Surrogate-model predictions

{"formula": "α-Al2O3", "sg": "R-3c", "case": "one Co atom in an interstitial position paired with La occupying one Al site at nearest-neighbour distance", "xc": "ML-predicted HSE06", "remark": "shallow levels aren't counted", "E(0/-1) − E_VBM [eV]": 7.02}
{"formula": "4H-SiC", "sg": "P63mc", "case": "B atom occupying a Si site paired with Cl in place of one Si atom", "xc": "ML-predicted HSE06", "remark": "shallow levels aren't counted", "transition level above valence band (+1/0) [eV]": 1.73}
{"formula": "C-type Y2O3", "case": "single La atom replacing Y directly beside substitutional Be on the Y site", "xc": "surrogate HSE06", "remark": "shallow levels aren't counted", "ε(-1/-2) referenced to the valence band edge [eV]": 5.56}
{"formula": "zinc-blende ZnS", "case": "complex of an Ag atom occupying a Zn site and substitutional B on the Zn sublattice", "xc": "estimated HSE06", "remark": "shallow levels aren't counted", "+1/0 ionization level above the VBM [eV]": 0.32}
{"formula": "wurtzite GaN", "case": "N interstitial adjacent to Zr occupying one Ga site", "xc": "ML-HSE06", "remark": "shallow levels aren't counted", "E(+2/+1) − E_VBM [eV]": 0.91}
{"formula": "zinc-blende GaAs", "sg": "F-43m", "case": "Ti occupying one Ga site immediately neighbouring substitutional C on the As site", "xc": "surrogate HSE06", "remark": "shallow levels aren't counted", "ε(0/-1) − E_V [eV]": 0.98}
{"formula": "bixbyite In2O3", "sg": "Ia-3", "case": "one Ag atom in place of a host In atom next to a single Si atom replacing In", "xc": "ML-estimated HSE06", "remark": "shallow levels aren't counted", "transition level above valence band (0/-1) [eV]": 1.3}
{"formula": "monoclinic HfO2", "case": "complex of a single K interstitial and B at a site normally held by Hf at nearest-neighbour separation", "xc": "ML-HSE06", "remark": "shallow levels aren't counted", "transition level above valence band (-1/-2) [eV]": 5.07}
{"formula": "monoclinic ZrO2", "case": "P_O-Re_Zr complex", "xc": "ML-predicted HSE06", "remark": "shallow levels aren't counted", "position of the +4/+2 level above the VBM [eV]": 1.89}
{"formula": "wurtzite AlN", "sg": "P63mc", "case": "Sr on the Al sublattice immediately neighbouring the V_Al defect", "xc": "estimated HSE06", "remark": "shallow levels aren't counted", "transition level above valence band (-1/-2) [eV]": 2.65}
{"formula": "h-BN", "sg": "P63/mmc", "case": "Hf at a site normally held by B and a single Hf atom replacing B on neighbouring sites", "xc": "ML-HSE06", "remark": "shallow levels aren't counted", "E(+1/0) − E_VBM [eV]": 3.26}
{"formula": "zinc-blende GaP", "case": "nearest-neighbour configuration of Mn occupying one Ga site and an extra Co atom between lattice sites", "xc": "estimated HSE06", "remark": "shallow levels aren't counted", "ε(+1/0) − E_V [eV]": 0.2}